Surrogate-model predictions

When a complex of a W vacancy and an extra, interstitial F atom in 2H-WSe2 is calculated with ML-estimated HSE06, the binding energy (positive if they attract) (v_W(0) + F_i(-1) + h⁺ → v_W–F_i(0)) is 0.96 eV.